Surrogate-model predictions

estimated r2SCAN+rVV10 predicts that Pm-3m HfRu(111) on P-3m1 CaMg2Sb2(0001) (remark: this method failed a lab check: work of separation) has a work of separation per unit area of 3 J/m².
estimated r2SCAN+rVV10 gives cobalt aluminide (110) on a ruthenium dioxide (101) substrate (remark: this method has passed no lab check, and failed one on pairs that react) an interface separation energy of 3.2 J/m².
estimated r2SCAN+rVV10 predicts that Fd-3m C(110) on I4/mmm Pr2O2Te(103) has a work of separation per unit area of 1.4 J/m².
estimated r2SCAN+rVV10 predicts that R32 Ni3Se2(10-11) on Fm-3m Ag(100) has a work of separation per unit area of 1.3 J/m².